Estimates for ideal, clean interfaces

Os(0001) on BaO-ended BaTiO3(001) (cubic perovskite structure); ML-predicted r2SCAN+rVV10 (remark: this method failed a lab check: a work of adhesion's change between two substrates); interfacial cleavage energy: 0.88 J m-2
hexagonal Be(0001)/monoclinic Pd7Se2(001) stack; ML-predicted r2SCAN+rVV10; work of separation (WoS): 3.13 J m-2
TiSi2(111) (Fddd)/zircon-type CaCrO4(101) stack; ML-predicted r2SCAN+rVV10 (remark: this method failed a lab check: work of separation); work of separation (WoS): 0.84 J m-2
Im-3m Fe(110) on Fm-3m Pt(100); ML-predicted r2SCAN+rVV10; work of separation (WoS): 5.28 J m-2
cubic HfRu(110)/hexagonal BaAg5(0001) stack; ML-predicted r2SCAN+rVV10; work of separation (WoS): 2.55 J m-2
Pbcn FeAl3Si2(110) on Fm-3m SrCl2(111); ML-predicted r2SCAN+rVV10 (remark: this method failed a lab check: work of separation); work of separation (WoS): 0.43 J m-2
P63/mmc AuSn(10-10) on R-3c Ni3C(01-12); ML-predicted r2SCAN+rVV10; work of separation (WoS): 3.04 J m-2
bcc Na(110)/cubic VN(100) stack; ML-predicted r2SCAN+rVV10; work of separation (WoS): 0.72 J m-2
orthorhombic Ru2Si(100)/rhombohedral Ni3C(11-23) stack; ML-predicted r2SCAN+rVV10; work of separation (WoS): 4.46 J m-2
tetragonal CuMnAs(001)/cubic Si(100) stack; ML-predicted r2SCAN+rVV10 (remark: this method failed a lab check: work of separation); work of separation (WoS): 3.51 J m-2
P63/mmc Nb2AlC(0001) on Cmcm VB(001); ML-predicted r2SCAN+rVV10; work of separation (WoS): 5.45 J m-2
I4/mmm Y2BiO2(103) on Pnma LaScO3(100); ML-predicted r2SCAN+rVV10 (remark: this method failed a lab check: work of separation); work of separation (WoS): 1.41 J m-2
rhombohedral Y2C(0001)/cubic GaSb(110) stack; ML-predicted r2SCAN+rVV10 (remark: this method failed a lab check: work of separation); work of separation (WoS): 2.07 J m-2
hexagonal Ti(0001)/cubic Pd16S7(110) stack; ML-predicted r2SCAN+rVV10; work of separation (WoS): 4.63 J m-2
tetragonal InBi(102)/WC-type MoP(0001) stack; ML-predicted r2SCAN+rVV10; work of separation (WoS): 2.83 J m-2
orthorhombic NiSi(011)/tetragonal Mn2Au(103) stack; ML-predicted r2SCAN+rVV10; work of separation (WoS): 2.82 J m-2